Predictions of a model fitted to DFT for possibly hypothetical materials (not first-principles results):

According to ML-r2SCAN with spin–orbit coupling, Ti3H7CsN8O4 in P-1 has a conduction spin splitting coefficient α of 0.0000 eV Å.
According to ML-r2SCAN, Nb3Sc7As5 in Pnma has a lowest plasmon of 18.1 eV.
According to ML-r2SCAN, Sn12Ag4Ba in Im-3 has a density of 7.13 g/cm³.
At the ML-r2SCAN level, Al5Au4Sr2 in P4/nmm shows a permittivity at 633 nm (ε1) of -10.2.